compound & space group & system & functional & remark & result \\
\hline
Ca2Y4PdPtSe12 & P-1, no. 2 & - & ML-HSE06 & - & estimated band gap 0.8 eV \\
ReO3/ZnS(001) Schottky contact & - & - & ML-r2SCAN & - & interface energy per unit area 0.0 J m⁻² \\
LuAgP2Se6 bilayer & - & - & ML-r2SCAN+rVV10 & this method failed a lab check & work of separation 0.26 J m⁻² \\
B68C20N12 glass (ρ = 2.530 g/cm³) & - & - & ML-r2SCAN+rVV10 & a learned potential made the glass & Young's modulus of elasticity 360 GPa \\
ZrSi/GaN(0001) Schottky contact & - & - & ML-r2SCAN with HSE06 band edges & this method failed a lab check & Ec − EF at the interface 0.7 eV \\
Cu3SnO5 & Cm, no. 8 & - & ML-HSE06 & - & estimated band gap 2.4 eV \\
ZrW2/AlGaN2(10-10) Schottky contact & - & - & ML-r2SCAN with HSE06 band edges & this method failed a lab check & Ec − EF at the interface 1.6 eV \\
cubic V(100) deposited on monoclinic BaBiO3(111) & - & - & ML-r2SCAN+rVV10 with HSE06 band edges & this method failed a lab check & Ec − EF at the interface -0.4 eV \\
SrTiO3/SrZr0.25Ti0.75O3 heterojunction (substrate: KNbO3(001)) & - & - & an ML model of a dielectric-dependent hybrid + spin-orbit coupling & this method failed a lab check & Ev(first layer) - Ev(second layer) 0.3 eV \\
Sc3Ti8Cr2B18Pd42 & Pbam, no. 55 & - & ML-r2SCAN & - & ħω_p 2.1 eV \\
V12WOs3 & Cmmm, no. 65 & - & ML-r2SCAN & - & estimated band gap 0.0 eV \\
AgTaTiO5 & C2/c, no. 15 & - & ML-HSE06+D3 & - & estimated band gap 3.6 eV \\
Ge3W10C2S3O2 & Cmm2 & - & ML-PBEsol & - & bulk elastic modulus 107 GPa \\
Ac4Mg2Ge2S11 & P-1 & - & ML-r2SCAN0 & - & ε_inf 5.5 \\
67.5SiO2–18.5Al2O3–13.9Ta2O5 glass (mol%) & - & - & an ML model of a learned potential & - & volumetric mass density 3.4 g/cm3 \\
Ca6MgNb2Ge2O14 & P3, no. 143 & - & ML-r2SCAN & - & E_form -2.9 eV atom⁻¹ \\
Ge12As2S71Se15 glass & - & - & ML-r2SCAN+D3 & a learned potential made the glass & estimated bandgap energy with band tails omitted 2.3 eV \\
Ca2Pt4Ga3 & Cmce, no. 64 & (100)-oriented surface & ML-r2SCAN & - & vacuum work function 3.5 eV \\
ZrNi2Si2/CdZnTe2(110) Schottky contact & - & - & ML-r2SCAN with HSE06 band edges & this method failed a lab check & Ec − EF at the interface 0.6 eV \\
Nb & P6_3/mmc, no. 194 & single molybdenum impurity atom & ML-r2SCAN & - & solution energy E_sol (elemental solute reference) -0.1 eV \\
Zr2Sc2Ag2InAl & P-4m2, no. 115 & - & ML-r2SCAN & - & ħω_p 2.8 eV \\
Ba3Tl2As4 & C2/c, no. 15 & - & ML-r2SCAN+rVV10 & - & CBM effective mass 0.3 m0 \\
CaYB2O6 & Pma2 & - & ML-r2SCAN+U & - & E_form -3.1 eV atom⁻¹ \\
AlGaSb (Al content 87.5%)/AlGaSb (Al content 6.25%) heterojunction (substrate: GaSb(110)) & - & - & ML-HSE06 + spin-orbit coupling & this method failed a lab check & Ec(second layer) - Ec(first layer) -0.4 eV \\
Ag3Ge2As3P6 & I-43m, no. 217 & Ag-site vacancy & ML-HSE06 & further charges may be stable & trap level Et − Ev (-1/0) 0.0 eV \\
amorphous As54Ga24Si22 oxide & - & - & ML-r2SCAN with HSE06's shift & a learned potential made the glass; this method failed a lab check & estimated optical band gap (Tauc) 4.6 eV \\
HfCd on amorphous ZrO2 & - & - & ML-r2SCAN & a learned potential made the glass & rigid work of separation 2.2 J m⁻² \\
C6H6Cl2FeN2Te2 & C2/c & (001) surface & ML-r2SCAN+rVV10 & - & surface energy σ 0.1 J m⁻² \\
CsTa10SbSe5 & P6_3/mmc, no. 194 & - & ML-HSE06 & - & estimated band gap 0.0 eV \\
La3Cu2AgIn3 & P-62m & (10-10) surface & ML-r2SCAN & - & surface energy σ 1.0 J m⁻² \\
CsLaPu2O6 & P21/m & Ca on La's site & an ML model of the study of a defect (r2SCAN, against HSE06's band edges) & further charges may be stable & defect formation energy (DFE) with EF at the center of the band gap, under defect-favoring growth conditions 0.2 eV \\
Ba3Mg4Si4 & Immm & - & ML-r2SCAN & - & E_form -0.4 eV atom⁻¹ \\